According to ML-r2SCAN with HSE06 band edges, GaN(10-10) with a Nb3Pt overlayer (remark: this method failed a lab check) has a ΦBn of 0.9 eV.

At the ML-DFT (r2SCAN) level, GaAsP (P213) shows a bulk elastic modulus of 77 GPa.